Machine-learning estimates, not calculations

{"formula": "zinc telluride ZnTe", "case": "Mn-Li pair (Mn_Zn–Li_i)", "xc": "ML-estimated HSE", "binding energy (positive if they attract) (Mn_Zn(0) + Li_i(+1) → Mn_Zn–Li_i(+1)) [eV]": 0.14}
{"formula": "4H-SiC", "sg": "P6_3mc", "case": "Cl-N pair (Cl_C–N_i)", "xc": "ML-estimated HSE", "binding energy (positive if they attract) (Cl_C(-1) + N_i(-1) → Cl_C–N_i(-2)) [eV]": 1.05}
{"formula": "zinc selenide ZnSe", "case": "N-P pair (NSe–PZn)", "xc": "ML-estimated HSE", "binding energy (positive if they attract) (N_Se(-1) + P_Zn(-1) → N_Se–P_Zn(-2)) [eV]": -0.03}
{"formula": "aluminum nitride AlN", "case": "Mn-O pair (Mn_i–O_i)", "xc": "ML-HSE", "binding energy (positive if they attract) (Mn_i(+3) + O_i(0) → Mn_i–O_i(+3)) [eV]": 1.09}